# Properties predicted by machine learning for real and hypothetical materials (not first-principles results)

When amorphous Ge0.9Sc0.1O1.95 on GaN is calculated with ML-r²SCAN with hybrid band edges (remark: a learned potential made the glass; this method failed a lab check), the E_c(Ge0.9Sc0.1O1.95) - E_c(GaN) is 1.05 eV. We ran ML-r²SCAN+rVV10 on PdO2 in bilayer form (remark: this method failed a lab check) and found that its work of adhesion is 0.384 J m⁻². When c-BN(110) contacted by Pt3Zn is calculated with ML-r²SCAN with HSE06 band edges (remark: this method failed a lab check), the n-SBH is 2.94 eV. When Al2Sc8Sn [P4/mmm] is calculated with ML-r2SCAN meta-GGA, the plasma energy is 2.01 eV. We ran ML-r²SCAN+rVV10 on cubic Au(111) on an orthorhombic LaBO3(100) substrate (remark: this method failed a lab check) and found that its interfacial work of separation is 0.76 J m⁻². When Sr3RhPd [R-3m] is calculated with ML-r²SCAN+rVV10, the ΔH_f is -0.29 eV atom⁻¹. When the junction between In0.625Ga0.375As0.875P0.125 and In0.9375Ga0.0625As0.875Sb0.125 on a (001) InAs0.75P0.25 substrate is calculated with ML-HSE06 with spin–orbit coupling (remark: this method failed a lab check), the E_c(In0.9375Ga0.0625As0.875Sb0.125) - E_c(In0.625Ga0.375As0.875P0.125) is -0.10 eV. We ran ML-HSE06 hybrid DFT on a-Sb41Ge9Ga50 (remark: a learned potential made the glass) and found that its estimated band gap (tail states excluded) is 1.51 eV. When PbSn0.75Ti0.25O3/NaSbO3 on GdScO3(001) is calculated with an ML model of a dielectric-dependent hybrid with spin–orbit coupling (remark: this method failed a lab check), the E_c(NaSbO3) - E_c(PbSn0.75Ti0.25O3) is -1.69 eV. When the (100) surface of Hf3Pd2CuInSb2 [Imm2] is calculated with ML-GGA-PBEsol, the surface energy σ is 1.68 J m⁻². We ran ML-RPBE on a (111) slab of VZn [Fd-3m] and found that its DFT-RPBE adsorption energy E_ads of H is -0.59 eV. When a-Si0.75B0.16Zr0.09O0.524N0.931 is calculated with ML-r²SCAN with HSE06's shift (remark: a learned potential made the glass; this method failed a lab check), the estimated Tauc gap is 3.75 eV. When P-62m Pd2Si(10-10) on R-3m NaHoS2(0001) is calculated with ML-r²SCAN+rVV10 (remark: this method failed a lab check), the interfacial work of separation is 0.62 J m⁻². We ran ML-r²SCAN+rVV10 on P63/mmc BN(0001) on Pnma Ca2Si(001) (remark: this method failed a lab check) and found that its interfacial work of separation is 0.33 J m⁻². We ran ML-r²SCAN+rVV10 on Ag2In2GeS6 [Cc] and found that its G-modulus is 15.8 GPa. We ran ML-r2SCAN meta-GGA on V3Bi on a-ZrO2, interfacial oxygen 2 nm⁻² (remark: a learned potential made the glass; this method failed a lab check) and found that its EWF is 4.05 eV. When amorphous P2Zr2O9 on 4H-SiC is calculated with ML-r²SCAN with hybrid band edges (remark: a learned potential made the glass; this method failed a lab check), the E_c(P2Zr2O9) - E_c(4H-SiC) is 2.02 eV. We ran ML-r²SCAN+rVV10 on a-Ga62As6Te32 (remark: a learned potential made the glass) and found that its elastic modulus is 51.2 GPa. When Pt2CaMgIn2F14 [C2/c] is calculated with ML-r²SCAN+U and HSE06, the high-frequency relative permittivity is 2.45. When a (211) slab of AgBSe2 [I-42d] is calculated with ML-r2SCAN meta-GGA, the surface energy σ is 0.27 J m⁻². When the junction between InxAl1−xP (x = 0.375) and InxGa1−xAs (x = 0.6875) on a (001) InP substrate is calculated with ML-HSE06 with spin–orbit coupling (remark: this method failed a lab check), the E_c(In0.6875Ga0.3125As) - E_c(In0.375Al0.625P) is -0.65 eV. When the junction between GaP and AlSb on a (001) InP substrate is calculated with ML-HSE06 with spin–orbit coupling (remark: this method failed a lab check), the E_c(AlSb) - E_c(GaP) is 0.54 eV. When a (101) slab of WO2(SO4) [P21/c] is calculated with ML-r2SCAN meta-GGA, the surface energy σ is 0.27 J m⁻². When In0.375Ga0.625As0.8125Sb0.1875/In0.125Al0.875P on InP(001) is calculated with ML-HSE06 with spin–orbit coupling (remark: this method failed a lab check), the E_c(In0.125Al0.875P) - E_c(In0.375Ga0.625As0.8125Sb0.1875) is 0.28 eV.